# Predictions of a model fitted to DFT for materials that may not exist (not simulated directly)

In0.5625Ga0.4375As0.9375P0.0625/InxAl1−xP (x = 0.25) heterostructure, pseudomorphic on InP(001) | ML-HSE06 with spin–orbit coupling (remark: this method failed a lab check) | hole barrier from the first layer into the second: 0.53 eV
Si0.78125Ge0.21875/Al0.5625Ga0.4375As0.5625P0.4375 on Ge0.9Sn0.1(001) | ML-HSE06 with spin–orbit coupling (remark: this method failed a lab check) | electron barrier from the first layer into the second: 0.59 eV
ScTa3N6(1-20) slab in #1 | ML-DFT (r2SCAN) | ionization energy: 5.55 eV
β-Al1.5In0.25Ga0.25O3/β-Al0.25In0.5Ga1.25O3 heterostructure, pseudomorphic on β-Ga2O3(010) | an ML model of a dielectric-dependent hybrid with spin–orbit coupling (remark: this method failed a lab check) | hole barrier from the first layer into the second: -0.33 eV